Estimates, from a fitted model

Table. ML-estimated thermal conductivity [W/(cm K)].
BaFe2(TaO4)2·H2O, 0.018
CuInY, 0.23
SrGeP2, 0.054
rhombohedral S3SiZn (R-3c, rhombohedral), 0.023
NiO3Si, 0.071
Se5Zr, 0.021
orthorhombic iron(III) oxide bromide (FeOBr) (Pmmn, orthorhombic), 0.071
CoFe2Se4, 0.026